ML-r2SCAN+U predicts that monoclinic La2Ni2O5 (C2/c, #15) has a m_h* of 3.9 mₑ.

ML-r²SCAN gives monoclinic Ba8NiIn2 (C2/m, #12) a formation energy of -0.19 eV atom⁻¹.

ML-r²SCAN gives tetragonal BeFeCoNi3 (P4mm, #99) a formation energy of -0.15 eV atom⁻¹.

ML-HSE06 + SOC gives In0.6875Al0.3125Sb/In0.8125Al0.1875Sb on In0.625Al0.375Sb(001) (remark: this method failed a lab check) a valence band offset ΔE_v (positive if lower in In0.8125Al0.1875Sb) of -0.07 eV.

ML-r2SCAN+rVV10 gives orthorhombic BaRhCu (Imma, #74) an estimated VBM–CBM gap of 0.00 eV.

ML-r2SCAN+rVV10 predicts that amorphous Hf0.55Al0.28Ba0.17OxNy (N/(N+O) = 0.36) (remark: a learned potential made the glass) has a formation energy E_f of -2.76 eV atom⁻¹.

ML-r2SCAN+rVV10 predicts that hexagonal Ag3BrCl3 (P63/m, #176) has a formation energy of -0.54 eV atom⁻¹.

ML-r2SCAN with HSE06 band edges gives a RuB2/Si(110) Schottky contact, with segregated B (remark: this method failed a lab check) an electron injection barrier of 0.76 eV.